Hf₂Zr₆Co₅Hg₁₅ (P1, #1) was studied in ML-r2SCAN, where its interband imaginary permittivity ε″ at 3 eV equals 17.1.
SrBi14Ir2Pt14Pb7 (P-42m) was studied in ML-r2SCAN, where its worst-axis resistivity scaling figure of merit ρ0 × λ equals 36.9 ×10⁻¹⁶ Ω m².
CrIn₂BiPb₄Br₁₆ (Cm, #8) was studied in ML-r²SCAN+rVV10 shifted to the HSE06 gap, where its νd equals 11.7.
Within ML-r²SCAN+rVV10, CaN (P6̄2m, #189) is found to have a vibrational free energy at 100 K of 59.0 meV atom⁻¹.
La₄SbN₃ (P6₃/mmc, #194) was studied in ML-r2SCAN, where its interband imaginary permittivity ε″ at 1.25 eV equals 9.7.
Within ML-r²SCAN+rVV10, CaTl₃Co₂Sb₃O₉ (C2/c, #15) is found to have an estimated band gap with SOC of 1.24 eV.
LaIr₃B₂ (P6/mmm, #191) was studied in ML-r2SCAN, where its reflectance at 650 nm equals 52.6 %.
tetragonal CaO₂ (001) covered by cubic TiN (100) was studied in ML-r²SCAN+rVV10, where its interfacial dipole equals -1.23 eV.
a (101̄0)-oriented BaGeO₃ surface (P6₃/mmc, #194) (from the bulk band edges) was studied in ML-r2SCAN, where its E_vac − E_CBM equals 1.29 eV.
GeNb₆Sn₅ (R3̄m, #166) was studied in ML-r2SCAN, where its interband imaginary permittivity ε″ at 5 eV equals 13.4.
Within ML-r²SCAN shifted to the HSE06 gap + SOC, TeTi2O6 (R3) is found to have a birefringence Δn at long wavelengths of 0.152.
Within ML-r2SCAN, La2CoPdC (P4/mmm) is found to have a Poisson's ratio of 0.324.
(NH₄)₂MoO(P₂O₇) (P4bm, #100) was studied in ML-r²SCAN+U+rVV10, where its θCW equals -11 K.
A C-on-O substitution (C_{O}) in Sc₂O₃ (R3̄c, #167) (in the growth limit that most favours this defect) was studied in ML-r²SCAN with HSE06 band edges (remark: further charges may be stable), where its formation energy E_f of the defect with charge -1 for a Fermi level at the top of the valence band equals 7.34 eV.
Within ML-r²SCAN+rVV10, CuAu(101) on BaWO4(001) (scheelite structure) (remark: this method failed a lab check) is found to have a Young–Dupré contact angle of 127 degrees.
A Li-on-Ca substitution (Li_{Ca}) in CaZrGeO₅ (P1̄, #2) (in the growth limit that most favours this defect) was studied in ML-r²SCAN with HSE06 band edges (remark: further charges may be stable), where its formation energy E_f of the defect with charge -1 for a Fermi level at the top of the valence band equals 3.31 eV.
Within ML-r2SCAN, Zn4Ag4Pd21Pt3 (P4/mmm) is found to have a L* value of 84.3.
Within ML-r2SCAN, Ru₂Si (Pnma, #62) is found to have a volume dependence of the magnetic moment, ∂ln m/∂ln V of 6.26.
MgAl₃SiP₅ (C222, #21) was studied in ML-r²SCAN+rVV10, where its conduction-band density-of-states effective mass equals 0.57 m_e.
LaPtNi (F4̄3m, #216) was studied in ML-r2SCAN, where its modulus of elasticity equals 73 GPa.
Within ML-r2SCAN, YAg₇Al₅ (Imm2, #44) is found to have a resistivity–mean free path product along the best axis of 17.7 ×10⁻¹⁶ Ω m².
Cs3Tl2Br9 (P-3m1) was studied in ML-r²SCAN+rVV10 shifted to the HSE06 gap, where its RI at 589 nm equals 2.27.
Within ML-r2SCAN, La₄Al₇Ni₃Pt₂ (P2/c, #13) is found to have an interband imaginary permittivity ε″ at 1.25 eV of 29.2.
InSi2Sb (P41212) was studied in ML-r²SCAN+rVV10, where its modulus of elasticity equals 80 GPa.